Surrogate-model predictions

ML-HSE06 run on β-Si3N4, empty N lattice site immediately neighbouring a single Si vacancy (remark: shallow levels aren't counted) finished: +2/+1 level below the conduction band minimum = 5.25 eV
ML-HSE06 run on α-Al2O3, complex of a Cu_i interstitial and a Ni atom at an interstitial site (remark: shallow levels aren't counted) finished: +5/+4 transition level relative to the CBM (downward) = 7.76 eV